Output of a DFT surrogate for materials that may not exist (not first-principles results).

Task: estimate the ML-r2SCAN+rVV10 result for the CuZn(110)/ζ-Fe2N-structured W₂C(111) interface (remark: this method failed a lab check).
Answer: separation work 2.95 J/m^2

Q: What does ML-r2SCAN+rVV10 give for Mo(110) on YAlO3(001) (orthorhombic perovskite structure) (remark: this method failed a lab check)?
A: The separation work is 1.98 J/m^2.

Task: estimate the ML-r2SCAN+rVV10 result for the Pt₃Sn(111)/HfO₂(−111) (baddeleyite type) interface (remark: this method failed a lab check).
Answer: separation work 1.07 J/m^2

Q: What does ML-r2SCAN+rVV10 give for the Sb(0001)/FeSi-structured CoSi(110) interface (remark: this method failed a lab check)?
A: The separation work is 0.94 J/m^2.

Task: estimate the ML-r2SCAN+rVV10 result for Cu(111) on MgF2(100) (rutile structure) (remark: this method failed a lab check).
Answer: separation work 0.34 J/m^2

Task: estimate the ML-r2SCAN+rVV10 result for the CoAl(110)/scheelite-structured BaWO₄(101) interface (remark: this method failed a lab check).
Answer: separation work 0.52 J/m^2

Task: estimate the ML-r2SCAN+rVV10 result for the Bi(0001)/Mo-terminated tungsten carbide-structured MoC(0001) interface (remark: this method failed a lab check).
Answer: separation work 1.53 J/m^2

Task: estimate the ML-r2SCAN+rVV10 result for the Cu(001)/MoSi-terminated W5Si3-structured Mo₅Si₃(110) interface (remark: this method failed a lab check).
Answer: separation work 3.66 J/m^2

Q: What does ML-r2SCAN+rVV10 give for the K(110)/rock salt-structured TaC(110) interface (remark: this method failed a lab check)?
A: The separation work is 1.48 J/m^2.

Task: estimate the ML-r2SCAN+rVV10 result for the Pd(111)/zircon-structured YVO₄(110) interface (remark: this method failed a lab check).
Answer: separation work 0.89 J/m^2

Task: estimate the ML-r2SCAN+rVV10 result for Bi(0001) on ZnAl2O4(001) (spinel structure) (remark: this method failed a lab check).
Answer: separation work 0.36 J/m^2

Task: estimate the ML-r2SCAN+rVV10 result for the CuAu(101)/SiO₂(100) (rutile type) interface (remark: this method failed a lab check).
Answer: separation work 0.37 J/m^2

Q: What does ML-r2SCAN+rVV10 give for the RuAl(110)/lithiophosphate-structured Li₃PO₄(110) interface (remark: this method failed a lab check)?
A: The separation work is 0.57 J/m^2.

Task: estimate the ML-r2SCAN+rVV10 result for the Au(111)/calcium hexaboride-structured LaB₆(111) interface (remark: this method failed a lab check).
Answer: separation work 1.58 J/m^2

Task: estimate the ML-r2SCAN+rVV10 result for the Pt(111)/CrB-structured VB(111) interface (remark: this method failed a lab check).
Answer: separation work 4.81 J/m^2

Task: estimate the ML-r2SCAN+rVV10 result for the W(110)/Sn-terminated orthorhombic perovskite-structured CaSnO₃(010) interface (remark: this method failed a lab check).
Answer: separation work 3.20 J/m^2

Task: estimate the ML-r2SCAN+rVV10 result for Cu(001) on La-ended La2SiO5(010) (X1 oxyorthosilicate structure) (remark: this method failed a lab check).
Answer: separation work 0.94 J/m^2

Task: estimate the ML-r2SCAN+rVV10 result for the Pt(001)/TaN-terminated TaN(11−21) (ε-TaN type) interface (remark: this method failed a lab check).
Answer: separation work 4.12 J/m^2

Task: estimate the ML-r2SCAN+rVV10 result for Na(110) on ZrO2(100) (polar orthorhombic hafnia structure) (remark: this method failed a lab check).
Answer: separation work 0.82 J/m^2

Q: What does ML-r2SCAN+rVV10 give for the Cu(001)/TiO₂(110) (rutile type) interface (remark: this method failed a lab check)?
A: The separation work is 1.36 J/m^2.

Task: estimate the ML-r2SCAN+rVV10 result for the Ag(001)/anti-anatase-structured Mo₂N(101) interface (remark: this method failed a lab check).
Answer: separation work 2.13 J/m^2

Task: estimate the ML-r2SCAN+rVV10 result for the In(101)/anti-rutile-structured Ti₂N(101) interface (remark: this method failed a lab check).
Answer: separation work 2.33 J/m^2

Task: estimate the ML-r2SCAN+rVV10 result for the Tl(0001)/rutile-structured MgF₂(100) interface (remark: this method failed a lab check).
Answer: separation work 0.22 J/m^2

Task: estimate the ML-r2SCAN+rVV10 result for the Mg(0001)/TiO₂(001) (anatase type) interface (remark: this method failed a lab check).
Answer: separation work 1.40 J/m^2

Q: What does ML-r2SCAN+rVV10 give for the Mg(0001)/anti-anatase-structured Mo₂N(100) interface (remark: this method failed a lab check)?
A: The separation work is 2.21 J/m^2.

Q: What does ML-r2SCAN+rVV10 give for the V(110)/anti-CdI2-structured Ta₂C(0001) interface (remark: this method failed a lab check)?
A: The separation work is 5.54 J/m^2.

Task: estimate the ML-r2SCAN+rVV10 result for Cd(0001) on S-ended Ti2SC(0001) (211 MAX structure) (remark: this method failed a lab check).
Answer: separation work 1.11 J/m^2

Task: estimate the ML-r2SCAN+rVV10 result for the Ir(001)/olivine-structured BeAl₂O₄(101) interface (remark: this method failed a lab check).
Answer: separation work 1.75 J/m^2

Q: What does ML-r2SCAN+rVV10 give for Rh(111) on TiSi(001) (FeB structure) (remark: this method failed a lab check)?
A: The separation work is 4.78 J/m^2.

Q: What does ML-r2SCAN+rVV10 give for the Rh(001)/TaN-terminated ε-Fe2N-structured Ta₂N(10−11) interface (remark: this method failed a lab check)?
A: The separation work is 4.22 J/m^2.

Q: What does ML-r2SCAN+rVV10 give for Tl(0001) on GeO2(100) (rutile structure) (remark: this method failed a lab check)?
A: The separation work is 0.54 J/m^2.

Task: estimate the ML-r2SCAN+rVV10 result for the Na(110)/B-terminated rhenium diboride-structured ReB₂(0001) interface (remark: this method failed a lab check).
Answer: separation work 1.48 J/m^2